Machine-learning estimates for materials that may not exist:

strontium zirconate–yttrium indium oxide heterointerface, pseudomorphic on BaHf₀.₂₅Ti₀.₇₅O₃(001)
functional: an ML model of a dielectric-dependent hybrid + spin-orbit coupling
remark: this method failed a lab check
hole barrier from the first layer into the second: -0.68 eV

lead hafnate–Ag₀.₅Na₀.₅TaO₃ heterointerface, pseudomorphic on LaScO₃(001)
functional: an ML model of a dielectric-dependent hybrid + spin-orbit coupling
remark: this method failed a lab check
hole barrier from the first layer into the second: 0.43 eV

La0.5Bi0.5AlO3/KTaO3 on SrHf0.5Ti0.5O3(001)
functional: an ML model of a dielectric-dependent hybrid + spin-orbit coupling
remark: this method failed a lab check
hole barrier from the first layer into the second: 0.23 eV

PbZrO3/PbSnO3 on PbHfO3(001)
functional: an ML model of a dielectric-dependent hybrid + spin-orbit coupling
remark: this method failed a lab check
hole barrier from the first layer into the second: 0.32 eV